Machine-learning estimates, not calculations

We ran ML-estimated r2SCAN+rVV10 on tetragonal W₅Si₃(101) on top of trigonal AlPO₄(101̄0) (remark: this method failed a lab check: work of separation) and found that its W_sep is 1 J m-2. When hexagonal TaB₂(101̄1) on top of tetragonal CdSnAs₂(110) is calculated with ML-estimated r2SCAN+rVV10 (remark: this method failed a lab check: work of separation), the W_sep is 1.42 J m-2. We ran ML-estimated r2SCAN+rVV10 on WC-type MoP(101̄1) on top of hexagonal SrAg₅(112̄1) and found that its W_sep is 2.25 J m-2. When rhombohedral Ti₅Al₂C₃(0001) on top of tetragonal Bi₂O₂Te(112) is calculated with ML-estimated r2SCAN+rVV10 (remark: this method failed a lab check: work of separation), the W_sep is 4.38 J m-2. We ran ML-estimated r2SCAN+rVV10 on Cmcm Pd3S(111) on P-6m2 LiPd(0001) and found that its W_sep is 2.69 J m-2. When tetragonal MnF₂(100) on top of trigonal SrMg₂Bi₂(0001) is calculated with ML-estimated r2SCAN+rVV10, the W_sep is 0.83 J m-2. We ran ML-estimated r2SCAN+rVV10 on cubic ZrN(100) on top of B2 HoMg(100) and found that its W_sep is 2.13 J m-2. When α-W(111) on top of cubic ZnS(110) is calculated with ML-estimated r2SCAN+rVV10 (remark: this method failed a lab check: work of separation), the W_sep is 2.11 J m-2. We ran ML-estimated r2SCAN+rVV10 on orthorhombic LiC(101) on top of orthorhombic ZnSiN₂(100) and found that its W_sep is 1.52 J m-2. When orthorhombic CuTe(001) on top of orthorhombic Pd₇Se₄(010) is calculated with ML-estimated r2SCAN+rVV10, the W_sep is 0.98 J m-2. We ran ML-estimated r2SCAN+rVV10 on MAX-phase Ti₂AlN(101̄0) on top of hexagonal Mo₂GaC(101̄2) and found that its W_sep is 3.6 J m-2. When the interface between Li(110) and TiSi₂(111) (C49 type) is calculated with ML-estimated r2SCAN+rVV10 (remark: this method has passed no lab check, and failed one on pairs that react), the W_sep is 1.94 J m-2. When hexagonal C(0001) on top of cubic LaNi₂(111) is calculated with ML-estimated r2SCAN+rVV10, the W_sep is 1.17 J m-2. We ran ML-estimated r2SCAN+rVV10 on cubic Mo₃Si(100) on top of cubic Ba₂MgWO₆(110) (remark: this method failed a lab check: work of separation) and found that its W_sep is 1.38 J m-2. When orthorhombic BaCO₃(001) on top of wurtz-stannite Cu₂HgSiSe₄(110) is calculated with ML-estimated r2SCAN+rVV10, the W_sep is 0.36 J m-2. We ran ML-estimated r2SCAN+rVV10 on cubic TiC(100) on top of cubic CoSi(110) and found that its W_sep is 2.61 J m-2.